Values estimated by a neural network for known or invented materials:

Calculations on Pd4Zn2GaGe (P4/mmm, No. 123) with ML-r2SCAN yield a negative ratio of transverse to axial strain of 0.41.
Calculations on Pd2Rh9Zn (P4/mmm) with ML-r2SCAN yield a negative ratio of transverse to axial strain of 0.31.
Calculations on ZrNb2Rh2Ga3 (Imm2, No. 44) with ML-r2SCAN yield a negative ratio of transverse to axial strain of 0.32.
Calculations on MnAlCoMo (P4/mmm, No. 123) with ML-r2SCAN yield a negative ratio of transverse to axial strain of 0.25.